Learned estimates of DFT results for known or invented materials (not calculations).

V36AuN17C18 (space group R3m, no. 160) was studied in ML-DFT (r2SCAN), where its bulk modulus K equals 320 GPa.
Within ML-DFT (r2SCAN), ScGaAs2 (space group Cmc21, no. 36) is found to have a bulk modulus K of 73 GPa.